Co-P-Si glass (25 at.% P and 15 at.% Si, balance Co) | ML-r²SCAN (remark: a learned potential made the glass) | formation energy per atom -0.26 eV per atom
zirconium tantalum aluminum oxide glass (Zr0.53Ta0.29Al0.18O2.055) | ML-r²SCAN+rVV10 (remark: a learned potential made the glass) | formation energy per atom -3.39 eV per atom
amorphous Zn66Al18In16 oxide | ML-r²SCAN+rVV10 (remark: a learned potential made the glass) | formation energy per atom -1.92 eV per atom
non-crystalline Co-P-Fe (35 at.% P and 18 at.% Fe, balance Co) | ML-r²SCAN (remark: a learned potential made the glass) | formation energy per atom -0.24 eV per atom
hafnium silicon lanthanum oxide glass (Hf0.55Si0.35La0.1O1.95) | ML-r²SCAN+rVV10 (remark: a learned potential made the glass) | formation energy per atom -3.46 eV per atom
hafnium scandium silicon oxide glass (Hf0.51Sc0.27Si0.22O1.865) | ML-r²SCAN+rVV10 (remark: a learned potential made the glass) | formation energy per atom -3.57 eV per atom
(La0.53Al0.47)2O3 glass | ML-r²SCAN+rVV10 (remark: a learned potential made the glass) | formation energy per atom -3.52 eV per atom
Si0.42C0.58:H glass (50 at.% H, mass density 1.553 g cm⁻³) | ML-r²SCAN+rVV10 (remark: a learned potential made the glass) | formation energy per atom -0.09 eV per atom